Estimates, from a fitted model

For each compound: ML-estimated κ_L [W m⁻¹ K⁻¹]; ML-estimated compression modulus [gigapascals]
GaSiSe3: 3.15, 37.7
Er(FeP)2: 10.3, 113
Cu2SnTe2: 1.23, 42.2
TiSeO: 3.83, 51
CuAs0.71Ga0.29Te2: 1.61, 43.7
Mg3Sb1.5As0.49Se0.001Te0.009: 1.03, 43.1
ZnSn0.94Ge0.06As2: 9.0, 62
Sn2SeS: 0.93, 36.6
Al67Cu6W27 intermetallic (I4/mmm, No. 139): 6.5, 150
strontium tin sulfide SrSn2S2: 1.76, 40.3
CuIn0.52Ga0.48Te2: 4.38, 46.4
Li9Al3CdGeP8: 3.44, 52
Ag2CdSiTe4: 0.58, 42.0
CaBa2Sb2: 0.98, 28.5
silver cadmium sulfide Ag2CdS2: 0.57, 64
EuZn0.6Mg1.4Sb2: 2.13, 38.9
Fm-3m LiLaS2: 1.95, 54
potassium silver oxide K2Ag4O3: 1.58, 40.1
samarium titanium boride Sm3TiB5: 20.7, 121
GaN0.22P0.78 (F-43m, No. 216): 29.6, 101
RuGe0.08Sb2Te0.92: 1.41, 78
HfCoBi intermetallic: 8.7, 134
Eu2SbCdAu: 1.14, 47.1
MnSiC2: 49.7, 175